Estimates for ideal, clean interfaces

Compound  Functional  Remark  Work of separation [J/m²]
rhombohedral Bi(0001) with a tetragonal Ni3P(110) overlayer  ML-estimated r2SCAN+rVV10  -  0.96
rhombohedral AlF3(0001) with a trigonal MgI2(0001) overlayer  ML-estimated r2SCAN+rVV10  -  0.17
P42/mnm MgF2(101) on P63/mmc SrAgP(10-10)  ML-estimated r2SCAN+rVV10  -  0.38
C2/m CoGe(001) on Cmcm ZrSi(001)  ML-estimated r2SCAN+rVV10  -  3.74
monoclinic Pt3Si(10-1) with a MAX-phase Ti2AlN(0001) overlayer  ML-estimated r2SCAN+rVV10  -  5.01
tetragonal Th2N2Te(101) with a tetragonal Ga2Te5(100) overlayer  ML-estimated r2SCAN+rVV10  -  0.58
tetragonal ZnF2(110) with a B2 PrMg(110) overlayer  ML-estimated r2SCAN+rVV10  this method failed a lab check: work of separation  2.6
Fm-3m Al(110) on I4/m Ga2Te5(100)  ML-estimated r2SCAN+rVV10  this method failed a lab check: work of separation  0.79
Pm-3m NdB6(111) on P63/mmc K3As(0001)  ML-estimated r2SCAN+rVV10  this method failed a lab check: work of separation  0.82
P213 PtAl(111) on R-3m TlBiS2(0001)  ML-estimated r2SCAN+rVV10  this method failed a lab check: work of separation  1.15
cubic Sc3InN(110) with a cubic Nb3Sn(110) overlayer  ML-estimated r2SCAN+rVV10  -  2.99
orthorhombic ZnSb(001) with a hexagonal Ru(0001) overlayer  ML-estimated r2SCAN+rVV10  this method failed a lab check: work of separation  2.49
cubic Ir(110) with a hexagonal HfB2(0001) overlayer  ML-estimated r2SCAN+rVV10  -  6.83
I-43d Y2C3(100) on R-3m NaYS2(10-14)  ML-estimated r2SCAN+rVV10  this method failed a lab check: work of separation  1.13
orthorhombic SrZnO2(001) with a spinel ZnRh2O4(111) overlayer  ML-estimated r2SCAN+rVV10  -  1.62
Pm-3m TiRe(110) on Fm-3m K2Pt(110)  ML-estimated r2SCAN+rVV10  this method failed a lab check: work of separation  2
CrB-type TaB(111) with an In(101) overlayer  ML-estimated r2SCAN+rVV10  this method has passed no lab check, and failed one on pairs that react  2.37
cubic ZnS(110) with a rhombohedral B6As(10-11) overlayer  ML-estimated r2SCAN+rVV10  -  2.04
P41212 Ti5Si4(001) on Pm-3n Mo3Si(110)  ML-estimated r2SCAN+rVV10  -  4.76
tetragonal Ba2CaWO6(110) with a PbFCl-type CaHBr(001) overlayer  ML-estimated r2SCAN+rVV10  -  0.31
F-43m LiAlSi(110) on Fd-3m Lu2Sn2O7(110)  ML-estimated r2SCAN+rVV10  -  1.61
tetragonal PbF4(001) with a kesterite Cu2ZnGeTe4(001) overlayer  ML-estimated r2SCAN+rVV10  -  1.84
P4/nmm LaOF(100) on I41/a BaAu2O4(110)  ML-estimated r2SCAN+rVV10  -  0.84
Fm-3m VH2(110) on P4mm PbTiO3(210)  ML-estimated r2SCAN+rVV10  this method failed a lab check: work of separation  1.93
cubic ScAl3(111) with a tetragonal Sn(101) overlayer  ML-estimated r2SCAN+rVV10  -  1.64
F-43m ScPtSb(110) on Pm-3m SrTiO3(110)  ML-estimated r2SCAN+rVV10  -  1.22
orthorhombic Cs2S3(110) with a fcc Co(100) overlayer  ML-estimated r2SCAN+rVV10  this method failed a lab check: work of separation  1
orthorhombic LaYO3(100) with a rhombohedral RbErO2(0001) overlayer  ML-estimated r2SCAN+rVV10  -  0.26
orthorhombic MgGeN2(100) with an orthorhombic Pt3Ge2(100) overlayer  ML-estimated r2SCAN+rVV10  this method failed a lab check: work of separation  2.29
orthorhombic RuAs2(010) with a fcc Ag(111) overlayer  ML-estimated r2SCAN+rVV10  this method failed a lab check: work of separation  1.6
cubic GaP(110) with a WC-type ZrTe(10-10) overlayer  ML-estimated r2SCAN+rVV10  this method failed a lab check: work of separation  0.38
orthorhombic KO(110) with a cubic YPt3(110) overlayer  ML-estimated r2SCAN+rVV10  this method failed a lab check: work of separation  1.18